* Au (110)/GeSe monolayer junction: ML-r²SCAN+rVV10 unrelaxed work of separation 1.11 J/m²
* monolayer BiOBr on Al(111): ML-r²SCAN+rVV10 unrelaxed work of separation 0.29 J/m²
* graphite/WS₂ monolayer junction: ML-r²SCAN+rVV10 unrelaxed work of separation 0.34 J/m²
* Ag (111)/GaTe monolayer junction: ML-r²SCAN+rVV10 unrelaxed work of separation 0.62 J/m²
* monolayer MoTe2 on NbSe2: ML-r²SCAN+rVV10 unrelaxed work of separation 0.35 J/m²
* Zn (0001)/HfSe₂ monolayer junction: ML-r²SCAN+rVV10 unrelaxed work of separation 0.49 J/m²
* NbN (100)/MoS₂ monolayer junction: ML-r²SCAN+rVV10 unrelaxed work of separation 1.23 J/m²
* Rh (110)/TiS₃ monolayer junction: ML-r²SCAN+rVV10 unrelaxed work of separation 3.07 J/m²
* monolayer GeSe on TiSe2: ML-r²SCAN+rVV10 unrelaxed work of separation 0.34 J/m²
* In (101)/HfS₂ monolayer junction: ML-r²SCAN+rVV10 unrelaxed work of separation 0.50 J/m²
* Pt₃Sn (111)/InSe monolayer junction: ML-r²SCAN+rVV10 unrelaxed work of separation 0.57 J/m²
* Cu₃Au (111)/GaSe monolayer junction: ML-r²SCAN+rVV10 unrelaxed work of separation 0.56 J/m²
* Ru (0001)/antimonene monolayer junction: ML-r²SCAN+rVV10 unrelaxed work of separation 1.94 J/m²
* monolayer BiOBr on AuAl2(111): ML-r²SCAN+rVV10 unrelaxed work of separation 0.33 J/m²
* PdBi₂/GaTe monolayer junction: ML-r²SCAN+rVV10 unrelaxed work of separation 0.27 J/m²
* Sc (0001)/MoSSe monolayer (S side down) junction: ML-r²SCAN+rVV10 unrelaxed work of separation 3.03 J/m²
* Au (110)/WSi₂N₄ monolayer junction: ML-r²SCAN+rVV10 unrelaxed work of separation 0.51 J/m²
* monolayer phosphorene on As(0001): ML-r²SCAN+rVV10 unrelaxed work of separation 0.31 J/m²
* ZrSiTe/BiOCl monolayer junction: ML-r²SCAN+rVV10 unrelaxed work of separation 0.20 J/m²
* monolayer WSi2N4 on graphite: ML-r²SCAN+rVV10 unrelaxed work of separation 0.35 J/m²
* monolayer MoSe2 on HfSiS: ML-r²SCAN+rVV10 unrelaxed work of separation 0.30 J/m²
* Re (0001)/ZrS₂ monolayer junction: ML-r²SCAN+rVV10 unrelaxed work of separation 1.76 J/m²
* HfSiS/MoSSe monolayer (Se side down) junction: ML-r²SCAN+rVV10 unrelaxed work of separation 0.30 J/m²
* monolayer TiS3 on In(101): ML-r²SCAN+rVV10 unrelaxed work of separation 0.51 J/m²
* Ta₂Se/MoSSe monolayer (S side down) junction: ML-r²SCAN+rVV10 unrelaxed work of separation 0.37 J/m²
* monolayer BiOBr on As(0001): ML-r²SCAN+rVV10 unrelaxed work of separation 0.24 J/m²
* Cu (110)/PdS₂ monolayer junction: ML-r²SCAN+rVV10 unrelaxed work of separation 1.32 J/m²
* monolayer WSe2 on ZrN(100): ML-r²SCAN+rVV10 unrelaxed work of separation 0.96 J/m²
* AuIn₂ (111)/Sb₂Te₃ monolayer junction: ML-r²SCAN+rVV10 unrelaxed work of separation 0.51 J/m²
* As (011̄2)/PtTe₂ monolayer junction: ML-r²SCAN+rVV10 unrelaxed work of separation 0.38 J/m²
* monolayer MoSSe (Se side down) on TiN(100): ML-r²SCAN+rVV10 unrelaxed work of separation 0.64 J/m²
* IrO₂ (110)/PtSe₂ monolayer junction: ML-r²SCAN+rVV10 unrelaxed work of separation 0.77 J/m²